formula & space group & functional & result \\
\hline
Mn$_7$Rh$_2$Ga$_3$ & #71 & ML-r²SCAN & absolute DOS spin polarization at E$_F$ 0.8 % \\
Ca$_2$Ir$_3$PtGe$_4$ & #115 & ML-r²SCAN & real part of the relative permittivity at 633 nm -8.7 \\